Learned estimates of DFT results:

ML-r²SCAN+rVV10 run on a-Na0.57Si0.31Mg0.12O1.025 (remark: a learned potential made the glass) finished: formation energy E_f = -2.59 eV atom⁻¹
ML-r²SCAN run on ScTi4Ni2 (10-11) surface (space group R-3m) finished: WF = 3.39 eV
an ML model of the study of adsorption in HSE06 (starting from r²SCAN's structures) run on SrBa3GeSi (10-1) surface (space group P21/m) finished: hybrid-DFT (HSE06) adsorption energy for *H = -0.49 eV
ML-r²SCAN run on a-SiO2/Re3La interface (remark: a learned potential made the glass) finished: work per unit area to separate the interface without relaxation = 2.02 J/m2
ML-r²SCAN+rVV10 with HSE06 band edges run on monolayer InSe on VSe2 (remark: this method failed a lab check) finished: n-type SBH = 1.05 eV
ML-r²SCAN+rVV10 with HSE06 band edges run on monolayer BiOBr on Pt(110) (remark: this method failed a lab check) finished: n-type SBH = -0.24 eV
ML-r²SCAN run on TbMg19Al3Ag15Pb (space group I4/mmm) finished: bulk modulus K = 66 GPa
ML-HSE06 run on K3La(AsO4)2 (001) surface (space group P21), from the bulk band edges finished: IP = 6.97 eV
ML-DD-RSH-CAM run on EuBr2·6H2O (space group P321), Pd_O center (remark: further charges may be stable) finished: charge-state transition level (+1/0) referenced to the VBM = 2.38 eV
ML-HSE06 run on a-Y0.44La0.3Si0.26O1.63 (remark: a learned potential made the glass) finished: predicted E_gap (incl. tail states) = 5.34 eV
ML-r²SCAN, quasi-harmonic to first order run on GeB4CO6 (space group F-43m) finished: average linear CTE at 300 K (r2SCAN) = 3.0 10⁻⁶/K
ML-HSE06 run on BeSiB2N4 (space group I-42m), (110) surface, from the bulk band edges finished: IP = 7.65 eV
ML-r²SCAN run on C18H20N8NiO2 (space group P-1) finished: high-frequency dielectric constant = 2.93
ML-r²SCAN+rVV10 run on amorphous Pt54Si30Ca16 oxide (remark: a learned potential made the glass) finished: modulus of elasticity = 70 GPa
ML-r²SCAN+rVV10 with HSE06 band edges run on monolayer HfSe2 on HfN(100) (remark: this method failed a lab check) finished: n-type SBH = 0.13 eV
ML-HSE06 + spin-orbit coupling run on In0.125Al0.625Ga0.25As0.3125Sb0.6875–GaAs1−xSbx (x = 0.8125) heterointerface, strained to InP (001) (remark: this method failed a lab check) finished: VBO (In0.125Al0.625Ga0.25As0.3125Sb0.6875 − GaAs0.1875Sb0.8125) = -0.34 eV
ML-r²SCAN run on a-HfO2/LuTi interface (remark: a learned potential made the glass; this method failed a lab check) finished: Φm,eff = 3.33 eV
ML-HSE06 run on SnGe4Se5 (space group R3m) finished: predicted Eg = 0.53 eV
ML-r²SCAN+rVV10 run on I41/amd Mo2N(001) on R32 Ni3Se2(10-11) (remark: this method failed a lab check) finished: work of separation W_sep = 2.17 J/m2
ML-r²SCAN run on amorphous SiO2–HfO2 dielectric stack incorporating a layer of Dy–Po–O with cation fractions of 75% Dy and 25% Po (remark: a learned potential made the glass; this method failed a lab check; the HfO2 is largely crystalline) finished: ΔVth = -0.684 V
ML-r²SCAN run on Si(001)/Zr3In interface finished: interfacial energy σ = -0.45 J/m2
ML-r²SCAN run on SmAsS4 (space group I41/acd), at 300 K finished: monoisotopic lattice thermal conductivity = 1.64 W/m·K
ML-r²SCAN+rVV10 run on bilayer Ta2PdTe6 (remark: this method failed a lab check) finished: ideal work of separation = 0.352 J/m2
ML-r²SCAN+U run on Ag2CdO4 (space group Pc) finished: predicted Eg = 0.72 eV